A fitted model's guesses for known or invented materials (not simulated directly).

the BaPdP (10-10) surface (P6₃/mmc) was studied in ML-r2SCAN meta-GGA, where its surface energy per unit area equals 0.9 J m⁻².

Ca2La2O5 (P-1) was studied in ML-HSE06 hybrid DFT, where its predicted band gap equals 5.0 eV.

Within ML-r2SCAN with HSE06's shift, amorphous Ti78Bi22 oxide (remark: a learned potential made the glass; this method failed a lab check) is found to have a predicted E_Tauc of 3.7 eV.

Within ML-HSE06 hybrid DFT, Mg(IO₃)₂ (P2₁) is found to have a predicted band gap of 5.1 eV.